Estimates, from a fitted model

# ML-estimated thermal conductivity [W m⁻¹ K⁻¹]; ML-estimated melting point [kelvins]; ML-estimated atomic volume [Å³/atom]; ML-estimated formation enthalpy [eV/atom]; ML-estimated Debye temperature [K]
LiBi3(ClS2)2: 0.73 920 24.0 -0.76 190
CaGdLiO3: 2.4 2000 13.02 -3.2 450
LiAlS2: 10 1500 19.69 -1.5 420
TiAl0.59Si1.41: 26 1700 14.69 -0.57 670
Sr2Ge2TiO8: 1.8 1600 14.37 -2.8 360
C2H6Mg: 5.3 470 9.27 -0.16 460
Nb4GeSe4: 1.8 1700 20.2 -0.8 290
OsVN: 20 2100 10.89 -0.52 460